{"compound": "BiMnF6", "space_group": "C2/m", "method": "ML-r²SCAN+U", "B0 [GPa]": 35.4}
{"compound": "Pr6Ga11NbO28", "space_group": "C2", "method": "ML-r²SCAN", "B0 [GPa]": 137}
{"compound": "NaCa7Nb2Ge7PF54", "space_group": "No. 146", "method": "ML-r²SCAN", "B0 [GPa]": 17.4}
{"compound": "MgBe3Hg8Te12", "space_group": "P-1", "method": "ML-r²SCAN", "B0 [GPa]": 41.2}
{"compound": "CdBiAuS2I8", "space_group": "No. 2", "method": "ML-r²SCAN+rVV10", "B0 [GPa]": 13.2}
{"compound": "Rb2KBa2W2O8(PO4)", "space_group": "No. 2", "method": "ML-r²SCAN", "B0 [GPa]": 33.3}
{"compound": "BaY4ScZnPd6", "space_group": "No. 187", "method": "ML-r²SCAN", "B0 [GPa]": 71}
{"compound": "Y2MnFe3Ni10", "space_group": "P4/mmm", "method": "ML-r²SCAN", "B0 [GPa]": 152}
{"compound": "YAs3V4O12", "space_group": "No. 47", "method": "ML-r²SCAN", "B0 [GPa]": 133}
{"compound": "Pd7SnAs2", "space_group": "I4/mmm", "method": "ML-r²SCAN", "B0 [GPa]": 153}
{"compound": "Zn2CrF6", "space_group": "C2/m", "method": "ML-r²SCAN+rVV10", "B0 [GPa]": 67}
{"compound": "PrNHCl", "space_group": "No. 186", "method": "ML-r²SCAN", "B0 [GPa]": 44.9}
{"compound": "In2SiS", "space_group": "P3m1", "method": "ML-r²SCAN", "B0 [GPa]": 50.8}
{"compound": "Cs2LiCu5S6", "space_group": "No. 134", "method": "ML-GGA-PBEsol", "B0 [GPa]": 48.0}
{"compound": "GaHfSe", "space_group": "No. 129", "method": "ML-r²SCAN", "B0 [GPa]": 109}
{"compound": "KSnCl3", "space_group": "Pnma", "method": "ML-r²SCAN+rVV10", "B0 [GPa]": 17.9}
{"compound": "CaAl2Hg2Se6", "space_group": "P-1", "method": "ML-r²SCAN", "B0 [GPa]": 26.7}
{"compound": "SrNiZnGe2", "space_group": "I-4m2", "method": "ML-GGA-PBEsol", "B0 [GPa]": 82}
{"compound": "Y4Be6Ni9Bi3", "space_group": "No. 2", "method": "ML-r²SCAN", "B0 [GPa]": 86}
{"compound": "La2PdAu3Zn4", "space_group": "P-4m2", "method": "ML-r²SCAN", "B0 [GPa]": 95}
{"compound": "NaSnBi3", "space_group": "No. 160", "method": "ML-r²SCAN+rVV10", "B0 [GPa]": 29.5}
{"compound": "Ga8Cu5PdAu", "space_group": "No. 194", "method": "ML-r²SCAN", "B0 [GPa]": 111}
{"compound": "Ta7Zn", "space_group": "P-6m2", "method": "ML-r²SCAN", "B0 [GPa]": 192}
{"compound": "Cr8SnGe3Se16", "space_group": "No. 15", "method": "ML-r²SCAN", "B0 [GPa]": 56}
{"compound": "PdCrAu2", "space_group": "No. 123", "method": "ML-r²SCAN", "B0 [GPa]": 151}
{"compound": "Hf3TiSb2P2", "space_group": "No. 156", "method": "ML-DFT-LDA", "B0 [GPa]": 140}
{"compound": "YAl2", "space_group": "No. 225", "method": "ML-r²SCAN", "B0 [GPa]": 76}
{"compound": "Al2Si", "space_group": "No. 123", "method": "ML-DFT-LDA", "B0 [GPa]": 93}
{"compound": "Ag2AlTeSe4", "space_group": "No. 1", "method": "ML-r²SCAN+rVV10", "B0 [GPa]": 35.1}
{"compound": "U2CoH6", "space_group": "Fm-3m", "method": "ML-r²SCAN", "B0 [GPa]": 103}
{"compound": "rhombohedral SmAlO3", "method": "ML-r²SCAN+rVV10", "B0 [GPa]": 218}
{"compound": "WMn3", "space_group": "No. 194", "method": "ML-r²SCAN", "B0 [GPa]": 129}